Output of a DFT surrogate for possibly hypothetical materials (not calculations):

| Compound | Symmetry | Theory | Density [g/cm³] |
|---|---|---|---|
| RbNaGa2Te3 | P2/m | ML-r2SCAN+rVV10 | 4.60 |
| B17 Li1 Mg2 Ta4 V4 | R3m | ML-DFT (r2SCAN) | 7.52 |